compound	space group	case	theory	remark	result
rhombohedral CdRuO3	R3c, rhombohedral	O vacancy (V_O) diffusion, ion charge: -2, path: the easiest	ML-HSE06 on a learned potential's paths	-	migration energy ΔEm 1.33 eV
Ge/amorphous AlInO3 interface	-	-	ML-r2SCAN with hybrid band edges	a learned potential made the glass; this method failed a lab check	conduction band offset (CBO, the insulator relative to the semiconductor) 0.37 eV
silicon yttrium magnesium oxide glass (Y/(Si+Y+Mg) = 0.36, Mg/(Si+Y+Mg) = 0.05)	-	-	ML-r2SCAN+rVV10	a learned potential made the glass	ΔEf -3.31 eV/atom
trigonal Ge2Rh2O5	P-3m1, trigonal	interchange of one Ge atom and one Rh atom, charge: 0	ML-r2SCAN+rVV10	-	E_f (close antisite pair) 2.09 eV